Every entry in this file is a machine-learned estimate of what the listed functional would return, not a calculated or measured result. Some random noise has been added.

The relaxed separation energy per unit area for the Rh (111)/Li<sub>3</sub>PO<sub>4</sub> (110) boundary decorated with B at 3.9 atoms per nm² (remark: this method failed a lab check: a work of adhesion's change between two substrates), according to ML-estimated r2SCAN+rVV10, is 1.0 J/m2.
Result for the interface between Rh (111) and OsO<sub>2</sub> (101) containing an amount of F equivalent to 1/4 ML (remark: not checked against measurements), ML-estimated r2SCAN meta-GGA level, relaxed adhesion energy (work per area to split the interface, minimized over which surface keeps the impurity): 0.7 J/m2.
In the case of an overlayer of Cu (111) on Ti-terminated TiB<sub>2</sub> (0001) with a sheet density of 7.0e14 Cl atoms per cm² at the buried interface (remark: this method has passed no lab check, and failed one on pairs that react), the relaxed work of separation (cost per unit area of detaching the film, with the impurity on the more favourable face) from ML-estimated r2SCAN+rVV10 is 0.37 J/m2.
The predicted relaxed film-substrate work of separation for the Nb (110)/TiO2-terminated BaTiO<sub>3</sub> (001) stack with Mg at 1.00 monolayer coverage between the layers (remark: not checked against measurements), using ML-estimated r2SCAN meta-GGA, is 1.4 J/m2.
Modelling Pt (001) in contact with RuO<sub>2</sub> (100) across an interface containing a sheet density of 6.0e14 H atoms per cm² (remark: this method has passed no lab check, and failed one on pairs that react) with ML-estimated r2SCAN+rVV10, one finds that the interfacial work of separation is 1.7 J/m2.
For the Cd (0001)-on-LiNbO<sub>3</sub> (11-20) interface carrying 1 ML of S (remark: not checked against measurements), the work of separation (relaxed separated slabs minus the joined interface, per unit area, with the impurity on its preferred side) at the ML-estimated r2SCAN meta-GGA level of theory is about 0.03 J/m2.
Checked the ML-estimated r2SCAN+rVV10 relaxed work of adhesion for Cd (0001) on RhSi (001) with F at a dose of 9.2e14 cm^-2 trapped beneath the film (remark: this method has passed no lab check, and failed one on pairs that react) and got about 0.9 J/m2.
Method: ML-estimated r2SCAN meta-GGA; property: relaxed adhesion energy (work per area to split the interface, minimized over which surface keeps the impurity); structure: Ni (001) on BiOCl (001) with 11.9 H atoms per square nanometre where the two meet (remark: not checked against measurements); value: 0.07 J/m2.
Method: ML-estimated r2SCAN+rVV10; property: separation energy per unit area (after relaxation, impurity kept on the side that minimizes the energy); structure: the Ni (111)/N-terminated ε-TaN-structured TaN (11-21) junction incorporating C at 0.55 monolayer coverage (remark: this method has passed no lab check, and failed one on pairs that react); value: 2.2 J/m2.
For Sn (100) in contact with V-terminated V<sub>2</sub>AlC (0001) across an interface containing 1.0e15 atoms/cm² of C (remark: not checked against measurements), the relaxed film-substrate work of separation at the ML-estimated r2SCAN meta-GGA level of theory is 1.6 J/m2.
